Estimates for ideal, clean interfaces

R-3 MgPSe3(0001) on R-3m KLaO2(0001); surrogate r2SCAN+rVV10; work of separation 0.2 J/m²
RuO2(110) covered by PaAs2(001); surrogate r2SCAN+rVV10; work of separation 2.7 J/m²
WN(0001) covered by Nb4N5(001); surrogate r2SCAN+rVV10; work of separation 4.4 J/m²
LiTl(110) covered by Pt2Si(101); surrogate r2SCAN+rVV10; work of separation 2.3 J/m²